Machine-learning estimates, not calculations

| crystal | symmetry | system | functional | remark | result |
|---|---|---|---|---|---|
| SiC | P6₃mc | Niᵢ diffusion, 4H, charge state +1 | surrogate DFT-r2SCAN | - | migration barrier 1.69 eV |
| m-HfO₂ | - | vacancy-Br pair (V(Hf)–Br(O)) | ML-estimated DFT-HSE06 | shallow levels aren't counted | charge-state transition level (+/−) referenced to the VBM 1.74 eV |
| α-Al₂O₃ | - | Mg-Lu pair (Mg(Al)–Lu(Al)) | ML-DFT-HSE06 | - | pairing energy for (Lu(Al)-Mg(Al))•• from Lu(Al)• + Mg(Al)• (positive if bound) 0.17 eV |
| alpha-GaN | - | Sr-C pair (Sr(Ga)–C(N)) | estimated DFT-HSE06 | shallow levels aren't counted | charge-state transition level (4+/2+) referenced to the VBM 0.56 eV |